Rough figures, taken from calculations and perturbed at random.

Going by approximate r2SCAN+rVV10 with HSE06 band edges, the valence-band edge of ZnPS₃ above that of TiNBr for a bilayer with TiNBr on top of ZnPS₃ (remark: this method failed a lab check: barrier for holes) should be about 0.23 eV.
Modelling In₀.₅Al₀.₅P on (001) In₀.₅Ga₀.₅P with Se substitution for P at the interface (impurity sheet density 1.55×10¹⁴ cm⁻²) with approximate DFT (r2SCAN), one finds that the relative energy ΔE (substituting for P in In₀.₅Ga₀.₅P atomic layer 7, main interface site = 0) is about 0.0 eV.
Using approximate PBE0, we find that the (−/+) level relative to the valence band maximum for the Si(Hf)-Ta(Hf) associate in monoclinic HfZrO₄ (Pc, alloy with ordered site occupancy) is 5.6 eV.
In this work, the (−/+) level relative to the valence band maximum for the Hᵢ defect in monoclinic HfZrO₄ (Pc, alloy with ordered site occupancy) at the approximate hybrid DFT (HSE06) level is 3.57 eV.
We consider the Ga(Al)-Cuᵢ associate in α-Al₂O₃, for which the approximate PBE0 complex binding energy (> 0 is attractive) for Ga(Al)⁰ + Cuᵢ³⁺ -> (Ga(Al)–Cuᵢ)³⁺ is about 0.0 eV.
The predicted (0/+) level relative to the valence band maximum for the Ta(Hf)-Y(Hf) associate in o-HfO₂ (Pca2₁), using approximate hybrid DFT (HSE06), is about 0.0 eV.
The short answer is that the approximate DFT (r2SCAN) complex binding energy (> 0 is attractive) for F(O)⁺ + Vac(Hf)⁰ -> (F(O)–Vac(Hf))⁺ for F on O's site next to a vacancy of Hf in HfZrO4 (Pc, an ordered alloy) (remark: F_O–v_Hf(+1) can rearrange into a lower defect; the host may rearrange around F_O–v_Hf(+1); F_O–v_Hf can rearrange into a lower defect; v_Hf(0) can rearrange into a lower defect; the host may rearrange around v_Hf(0); v_Hf can rearrange into a lower defect) is about 0.7 eV.
For R-3c AlF3(0001) on P63/mmc GaS(0001), the conduction-band edge of AlF₃ above that of GaS expected from approximate r2SCAN+rVV10 with HSE06 band edges is about -0.2 eV.
With approximate hybrid DFT (HSE06), the migration barrier in all three dimensions for Alᵢ migration in tetragonal SrTiO₃ (3+ charge state) is 0.53 eV.
The conduction-band edge of In₀.₂₅Ga₀.₇₅P₀.₅Sb₀.₅ above that of InP for InP/In₀.₂₅Ga₀.₇₅P₀.₅Sb₀.₅ on a (001) InP substrate, according to approximate HSE06 + SOC, is about 0.57 eV.
If approximate hybrid DFT (HSE06) is used for diffusion of the Se(Si)-Vac(Si) complex in Si (1+ charge state, unpaired electrons: 1) (remark: The lowest form's or the saddle's largest moves, in the smaller cell and then in HSE06, add up to over 0.8 Å, so HSE06's value is less sure), the resulting highest transition state energy for dopant hopping is 1.3 eV.
Going by approximate hybrid DFT (HSE06), the partition energy in In₀.₅Ga₀.₅As relative to InP for the Te-for-As or Te-for-P substitution at the heterointerface of In₀.₅Ga₀.₅As on (001)-oriented InP (impurity sheet density 1.43×10¹⁴ cm⁻²) should be about -0.2 eV.
If you need the (+/2+) level relative to the valence band maximum for the C(B)-Si(B) associate in h-BN, approximate PBE0 gives 3.37 eV.
For Ga for Si in plane 1 (site 5, with 2 Ti and 3 Si as neighbours) at a contact of amorphous Ti0.50Si0.50 on Si, wide sample 9, approximate HSE06 (VASP, unrelaxed) gives the ΦBn shift as 0.19 eV.
For Niᵢ migration in β-Ga₂O₃ (1+ charge state, unpaired electrons: 1), the upper limit on E_mig for 3D diffusion at the approximate DFT (r2SCAN) level of theory is about 1.9 eV.
The approximate r2SCAN+rVV10 with HSE06 band edges data give the valence-band edge of Cu₂HgSiSe₄ above that of Bi₂Te₃ for a Cu₂HgSiSe₄ (010)/Bi₂Te₃ (0001) stack as about -0.2 eV.
In the case of the B-for-Si substitution at plane 4, site 1 (4-fold coordinated by Si) in a-Co₀.₅₀Si₀.₅₀-on-Si contact sample 3, the ΦBn shift from approximate HSE06 + SOC is 0.87 eV.
